Neural-network predictions (not first-principles results).

| Crystal | Symmetry | Theory | Result |
|---|---|---|---|
| LiTaGeSe3(010) slab | Cc | ML-RPBE | RPBE adsorption energy of H 0.18 eV |
| ZrTa4Fe2SiRu3(100) slab | Amm2 | an ML model of the study of adsorption in HSE06 (starting from r²SCAN's structures) | adsorption energy E_ads of CO calculated with the HSE06 hybrid functional -2.37 eV |